Learned estimates of DFT results for real and hypothetical materials

[ML-r2SCAN+rVV10] Ca2Sr2AsPH2 in I-4: ρ = 3.4 g/cm3
[ML-r²SCAN] SrMg9Mo3 in C2/m: ρ = 3.4 g/cm3
[ML-r2SCAN+rVV10] CdU3Lu2Te4 in P4/mmm: ρ = 10 g/cm3
[ML-r²SCAN] Al2SiB2 in P63cm: ρ = 2.9 g/cm3